ML-r2SCAN predicts that SrPt2In3 (Cmcm) has an enthalpy of formation of -0.70 eV/atom.
ML-r2SCAN predicts that a monoclinic Sc₂GaN₃(111̄) slab (C2/c, monoclinic) (from the bulk band edges) has an IP of 4.08 eV.
ML-r²SCAN+rVV10 with HSE06 band edges predicts that monolayer MoS2 on NiAl(110) (remark: this method failed a lab check) has an n-type Schottky barrier height of 0.61 eV.
ML-r²SCAN+rVV10 predicts that W(110) on MgTiO3(10−14) (ilmenite structure) (remark: this method failed a lab check) has an interface separation energy of 1.70 J/m².
ML-r2SCAN predicts that an orthorhombic V₁₀Zn₃Si₃(113) slab (Fmm2, orthorhombic) has a specific surface energy of 2.31 J/m².
ML-r²SCAN+rVV10 with HSE06 band edges gives W(110) bonded to BaO-terminated BaZrO₃(001) an n-type Schottky barrier height of 0.88 eV.
ML-r2SCAN gives a dilute Sb solute in hexagonal Pd (palladium) (P6/mmm, hexagonal) a heat of solution with respect to the pure elemental solute of -1.60 eV.
ML-r²SCAN with HSE06's shift gives amorphous 91.9SiO₂·8.1B₂O₃ (remark: a learned potential made the glass; this method failed a lab check) an estimated optical band gap (Tauc) of 8.21 eV.
ML-r²SCAN+U predicts that trigonal NiReAsO₆ (P3̄1c, trigonal) has an estimated band gap of 0.67 eV.
ML-r2SCAN gives PtSnO4 (Pmn21) a bulk modulus K of 221 GPa.
ML-r2SCAN predicts that monoclinic Sc₆C₃O₂ (C2/m, monoclinic) has a bulk modulus K of 143 GPa.
ML-r2SCAN gives a hexagonal Sc₅Si₃C(101̄2) slab (P6₃/mcm, hexagonal) a workfunction of 3.47 eV.
ML-r²SCAN+rVV10 predicts that amorphous La66Zr34 oxynitride with 8% N (remark: a learned potential made the glass) has a formation energy of -3.53 eV/atom.
ML-r2SCAN gives an orthorhombic KCd₄Te₈Se₁₇S₃(010) slab (Pmm2, orthorhombic) a r²SCAN ΔE_ads(H) of -0.30 eV.
ML-HSE06 predicts that a Zr-for-Y substitution in cubic Y₃Au₃Bi₄ (I4̄3d, cubic) (remark: further charges may be stable) has a (+/0) thermodynamic transition level above the valence band edge of 0.75 eV.
ML-r2SCAN predicts that triclinic GdMgSiBi₂BrO₇ (P1̄, triclinic) has an ε_inf of 4.35.
ML-HSE06 predicts that B on C's site in C (Fd-3m) (remark: further charges may be stable) has a (0/−) thermodynamic transition level above the valence band edge of 0.52 eV.
ML-r2SCAN predicts that LuMnGe2 (Pbam) has an estimated band gap of 0.00 eV.
ML-r2SCAN gives the Te impurity in Mo at T = 600 K an intergranular segregation free energy of -1.36 eV.
ML-r²SCAN+rVV10 gives Ca3SbF3 (I4132) a hole effective mass of 1.13 m_e.
ML-r²SCAN, quasi-harmonic to first order predicts that NbCrGa2 (Fm-3m) has a mean linear thermal expansion coefficient at 300 K from r2SCAN of 13.2 ppm/°C.
ML-r²SCAN+rVV10 predicts that Au(001) bonded to NbN(001) (remark: this method failed a lab check) has an interface separation energy of 2.05 J/m².
ML-r²SCAN+rVV10 predicts that a-Zr₈₁H₁₉ (ρ = 1.469 g/cm³) (remark: a learned potential made the glass) has an E-modulus of 62 GPa.
an ML model of a dielectric-dependent hybrid + spin-orbit coupling predicts that the interface of β-Al₁.₂₅In₀.₅Ga₀.₂₅O₃ with β-Al₀.₅In₀.₅GaO₃, strained to β-Al₀.₅In₀.₂₅Ga₁.₂₅O₃ (010) (remark: this method failed a lab check) has an electron barrier from β-Al₁.₂₅In₀.₅Ga₀.₂₅O₃ into β-Al₀.₅In₀.₅GaO₃ of -0.50 eV.
ML-r2SCAN gives a neutral vacant Sc site in rhombohedral Sc₄Ni₃Zn (R3̄m, rhombohedral) (Sc-rich) a formation enthalpy of 2.01 eV.
ML-r2SCAN gives Ir₃W deposited on amorphous Al₂O₃, with 2 O/nm² at the interface (remark: a learned potential made the glass) an unrelaxed work of adhesion of 1.93 J/m².
ML-r²SCAN+U predicts that triclinic PbCoHBP₂O₉ (P1̄, triclinic) has a bulk modulus K of 78 GPa.
ML-r2SCAN predicts that monoclinic CuMn₂Sn₄ (C2/m, monoclinic) has a plasma energy of 3.88 eV.
ML-r²SCAN+rVV10 with HSE06 band edges gives the IrO₂(100)/cubic GeS₂(100) interface (remark: this method failed a lab check) an n-type Schottky barrier height of 0.57 eV.
ML-r²SCAN+rVV10 with HSE06 band edges predicts that the MgAu(110)/KN₃(100) interface (remark: this method failed a lab check) has an n-type Schottky barrier height of 2.06 eV.
ML-r²SCAN+rVV10 with HSE06 band edges gives Pm-3m LuPd(111) on Fdd2 Ba3P4(010) (remark: this method failed a lab check) an n-type Schottky barrier height of 0.26 eV.
ML-r²SCAN with hybrid band edges predicts that amorphous Hf₀.₇Tb₀.₃O₁.₈₅ on GaN (remark: a learned potential made the glass; this method failed a lab check; 4f levels left out) has a conduction band offset (Hf₀.₇Tb₀.₃O₁.₈₅ relative to GaN) of 1.78 eV.